Estimated by a model fitted to DFT

Q: What does ML-predicted r2SCAN+rVV10 give for cubic Au(100)/tetragonal HfO<sub>2</sub>(100) (remark: this method failed a lab check: work of separation)?
A: The work of separation (WoS) is 0.98 J/m2.

Task: estimate the ML-predicted r2SCAN+rVV10 result for Pm-3m TbMg(111) on P6/mmm YB2(10-11).
Answer: work of separation (WoS) 2.25 J/m2

Q: What does ML-predicted r2SCAN+rVV10 give for P63/mmc Ta2GaC(0001) on P21212 Pd7Se4(110)?
A: The work of separation (WoS) is 4.17 J/m2.

Q: What does ML-predicted r2SCAN+rVV10 give for rhombohedral LiRhO<sub>2</sub>(10-14)/cubic InP(100)?
A: The work of separation (WoS) is 1.69 J/m2.